These calculated values have been blurred a little, so none is exact

theta-Al2O3 [C2/m], Mg on Al's site next to a vacancy of Al by approximate HSE (remark: Mg_Al–v_Al(+2) can rearrange into a lower defect; the host may rearrange around Mg_Al–v_Al(+2); the host may rearrange around Mg_Al–v_Al(+1); Mg_Al–v_Al can rearrange into a lower defect) → double donor level (2+/+) above Ev 0.91 eV
monoclinic HfO2 [P2_1/c, #14], (Nb_Hf–Zr_Hf) defect complex by approximate HSE → acceptor level (0/-) above Ev 3.97 eV